According to ML-r2SCAN, the ScSi/GaAs(110) interface has an interfacial energy γ of -0.26 J m-2. According to ML-r2SCAN, the YGe/α-Ga2O3(0001) interface has an interfacial energy γ of -4.91 J m-2. According to ML-r2SCAN, the Pd2Si/β-Ga2O3(100) interface has an interfacial energy γ of 0.83 J m-2. According to ML-r2SCAN, the La/CdZnTe2(001) interface has an interfacial energy γ of -3.42 J m-2. At the ML-r2SCAN level, PdGa on O-terminated diamond(110) shows an interfacial energy γ of 1.03 J m-2. At the ML-r2SCAN level, the Ni2Ge/AlN(0001) interface shows an interfacial energy γ of 2.17 J m-2. At the ML-r2SCAN level, the Zr3Si2/AlGaN2(0001) interface shows an interfacial energy γ of 0.16 J m-2. At the ML-r2SCAN level, Ti on SiGe(001) shows an interfacial energy γ of -1.27 J m-2. According to ML-r2SCAN, Hf5Si3 on InAlP2(001) has an interfacial energy γ of 0.09 J m-2. At the ML-r2SCAN level, the FeB4/Si(110) interface shows an interfacial energy γ of 1.27 J m-2. According to ML-r2SCAN, TaRh3 on ZnS(110) has an interfacial energy γ of 1.25 J m-2. At the ML-r2SCAN level, the PdIn/InAlP2(001) interface shows an interfacial energy γ of 0.84 J m-2. According to ML-r2SCAN, the LaGa2/diamond(110) interface has an interfacial energy γ of 4.02 J m-2. According to ML-r2SCAN, the TiTe/AlN(000-1) interface has an interfacial energy γ of 1.35 J m-2. According to ML-r2SCAN, the Hf/InAlP2(001) interface has an interfacial energy γ of -0.99 J m-2. At the ML-r2SCAN level, the NiGe/ZnO(000-1) interface shows an interfacial energy γ of 1.45 J m-2. According to ML-r2SCAN, the LaZn5/AlGaN2(0001) interface has an interfacial energy γ of 1.05 J m-2. At the ML-r2SCAN level, HfH2 on SiGe(001) shows an interfacial energy γ of 0.99 J m-2. According to ML-r2SCAN, the VH2/diamond(111) interface has an interfacial energy γ of 2.67 J m-2. According to ML-r2SCAN, Ir on AlAs(110) has an interfacial energy γ of 0.79 J m-2. At the ML-r2SCAN level, the Nb2AlC/AlGaSb2(110) interface shows an interfacial energy γ of 0.89 J m-2. At the ML-r2SCAN level, the VPd3/Ge(110) interface shows an interfacial energy γ of -0.13 J m-2. According to ML-r2SCAN, the Au/GaAs(001) interface has an interfacial energy γ of 0.59 J m-2. At the ML-r2SCAN level, the Sc5Si3/InAlAs2(110) interface shows an interfacial energy γ of -0.28 J m-2. At the ML-r2SCAN level, the Ru/CdTe(110) interface shows an interfacial energy γ of 1.66 J m-2. At the ML-r2SCAN level, ErGa3 on CdS(10-10) shows an interfacial energy γ of -0.77 J m-2. At the ML-r2SCAN level, the MoIr3/Ge(110) interface shows an interfacial energy γ of 1.00 J m-2. At the ML-r2SCAN level, YB2 on H-terminated diamond(111) shows an interfacial energy γ of 0.72 J m-2. At the ML-r2SCAN level, CoAl on O-terminated diamond(110) shows an interfacial energy γ of -1.73 J m-2. At the ML-r2SCAN level, ScAg on AlN(0001) shows an interfacial energy γ of 1.10 J m-2. According to ML-r2SCAN, the LaPt5/Si(110) interface, with segregated Sc has an interfacial energy γ of -1.16 J m-2. According to ML-r2SCAN, the ZrGa2/InAlP2(001) interface has an interfacial energy γ of 0.35 J m-2.